Within ML-r²SCAN with HSE06's shift, Si0.93Y0.07O1.045N0.614 glass (remark: a learned potential made the glass; this method failed a lab check) is found to have an estimated optical band gap Eg from the Tauc plot of 5.09 eV.
Sr36Sb18Se46 glass was studied in ML-r²SCAN with HSE06's shift (remark: a learned potential made the glass; this method failed a lab check), where its estimated optical band gap Eg from the Tauc plot equals 1.76 eV.
Within ML-r²SCAN with HSE06's shift, amorphous Ni74Zn26 oxide (remark: a learned potential made the glass; this method failed a lab check) is found to have an estimated optical band gap Eg from the Tauc plot of 3.29 eV.
Within ML-r²SCAN with HSE06's shift, In28Ge27Si16Se29 glass (remark: a learned potential made the glass; this method failed a lab check) is found to have an estimated optical band gap Eg from the Tauc plot of 0.53 eV.
Al23Ge38Te39 glass was studied in ML-r²SCAN with HSE06's shift (remark: a learned potential made the glass; this method failed a lab check), where its estimated optical band gap Eg from the Tauc plot equals 0.81 eV.
Within ML-r²SCAN with HSE06's shift, amorphous Ti33Y31Hf19P17 oxide (remark: a learned potential made the glass; this method failed a lab check) is found to have an estimated optical band gap Eg from the Tauc plot of 4.43 eV.
Si0.84Hf0.09Ba0.07O1.654N0.184 glass was studied in ML-r²SCAN with HSE06's shift (remark: a learned potential made the glass; this method failed a lab check), where its estimated optical band gap Eg from the Tauc plot equals 5.66 eV.
Ba47Si6Te36Se11 glass was studied in ML-r²SCAN with HSE06's shift (remark: a learned potential made the glass; this method failed a lab check), where its estimated optical band gap Eg from the Tauc plot equals 2.11 eV.
amorphous Zr88Al12 oxynitride with 25% N was studied in ML-r²SCAN with HSE06's shift (remark: a learned potential made the glass; this method failed a lab check), where its estimated optical band gap Eg from the Tauc plot equals 3.56 eV.
Within ML-r²SCAN with HSE06's shift, amorphous B64Y20Al16 oxide (remark: a learned potential made the glass; this method failed a lab check) is found to have an estimated optical band gap Eg from the Tauc plot of 6.77 eV.
Within ML-r²SCAN with HSE06's shift, 35.1Lu2O3·64.9SiO2 glass (remark: a learned potential made the glass; this method failed a lab check) is found to have an estimated optical band gap Eg from the Tauc plot of 6.04 eV.
Within ML-r²SCAN with HSE06's shift, amorphous Al72Mg28 oxide (remark: a learned potential made the glass; this method failed a lab check) is found to have an estimated optical band gap Eg from the Tauc plot of 5.14 eV.
Within ML-r²SCAN with HSE06's shift, 60SnO2·40ZrO2 glass (remark: a learned potential made the glass; this method failed a lab check) is found to have an estimated optical band gap Eg from the Tauc plot of 3.49 eV.
Within ML-r²SCAN with HSE06's shift, amorphous Ge64Zn24Si12 oxide (remark: a learned potential made the glass; this method failed a lab check) is found to have an estimated optical band gap Eg from the Tauc plot of 4.06 eV.
40Y2O3·32P2O5·28Ta2O5 glass was studied in ML-r²SCAN with HSE06's shift (remark: a learned potential made the glass; this method failed a lab check), where its estimated optical band gap Eg from the Tauc plot equals 5.26 eV.
amorphous Al59Hf35Si6 oxide was studied in ML-r²SCAN with HSE06's shift (remark: a learned potential made the glass; this method failed a lab check), where its estimated optical band gap Eg from the Tauc plot equals 5.88 eV.
Within ML-r²SCAN with HSE06's shift, 66TiO2·28TeO2·6HfO2 glass (remark: a learned potential made the glass; this method failed a lab check) is found to have an estimated optical band gap Eg from the Tauc plot of 3.74 eV.
Ge26Si25Se30S19 glass was studied in ML-r²SCAN with HSE06's shift (remark: a learned potential made the glass; this method failed a lab check), where its estimated optical band gap Eg from the Tauc plot equals 1.32 eV.
Ge3Si6Te3Se88 glass was studied in ML-r²SCAN with HSE06's shift (remark: a learned potential made the glass; this method failed a lab check), where its estimated optical band gap Eg from the Tauc plot equals 1.47 eV.
amorphous In20Sb8Se72 was studied in ML-r²SCAN with HSE06's shift (remark: a learned potential made the glass; this method failed a lab check), where its estimated optical band gap Eg from the Tauc plot equals 1.24 eV.
In41Ge10Te49 glass was studied in ML-r²SCAN with HSE06's shift (remark: a learned potential made the glass; this method failed a lab check), where its estimated optical band gap Eg from the Tauc plot equals 0.51 eV.
amorphous Nb69Si31 oxide was studied in ML-r²SCAN with HSE06's shift (remark: a learned potential made the glass; this method failed a lab check), where its estimated optical band gap Eg from the Tauc plot equals 4.36 eV.
amorphous B31Si29Na22Zr18 oxide was studied in ML-r²SCAN with HSE06's shift (remark: a learned potential made the glass; this method failed a lab check), where its estimated optical band gap Eg from the Tauc plot equals 5.90 eV.
amorphous Zr43Ag57 was studied in ML-r²SCAN with HSE06's shift (remark: a learned potential made the glass; this method failed a lab check), where its estimated optical band gap Eg from the Tauc plot equals 2.36 eV.
72.6TiO2·27.4Ta2O5 glass was studied in ML-r²SCAN with HSE06's shift (remark: a learned potential made the glass; this method failed a lab check), where its estimated optical band gap Eg from the Tauc plot equals 4.19 eV.
Within ML-r²SCAN with HSE06's shift, Bi8Sb51Se41 glass (remark: a learned potential made the glass; this method failed a lab check) is found to have an estimated optical band gap Eg from the Tauc plot of 0.61 eV.
Within ML-r²SCAN with HSE06's shift, amorphous P78B18Nb4 oxide (remark: a learned potential made the glass; this method failed a lab check) is found to have an estimated optical band gap Eg from the Tauc plot of 5.11 eV.
amorphous Si37B33Ni30 oxide was studied in ML-r²SCAN with HSE06's shift (remark: a learned potential made the glass; this method failed a lab check), where its estimated optical band gap Eg from the Tauc plot equals 5.27 eV.
Within ML-r²SCAN with HSE06's shift, Sn12Se88 glass (remark: a learned potential made the glass; this method failed a lab check) is found to have an estimated optical band gap Eg from the Tauc plot of 1.34 eV.
76ZrO2·6.1Ta2O5·12.3TiO2·5.6Sc2O3 glass was studied in ML-r²SCAN with HSE06's shift (remark: a learned potential made the glass; this method failed a lab check), where its estimated optical band gap Eg from the Tauc plot equals 4.56 eV.
amorphous Al91B9 oxynitride with 18% N was studied in ML-r²SCAN with HSE06's shift (remark: a learned potential made the glass; this method failed a lab check), where its estimated optical band gap Eg from the Tauc plot equals 5.08 eV.
Within ML-r²SCAN with HSE06's shift, amorphous Zr69Nb17Si14 oxide (remark: a learned potential made the glass; this method failed a lab check) is found to have an estimated optical band gap Eg from the Tauc plot of 4.56 eV.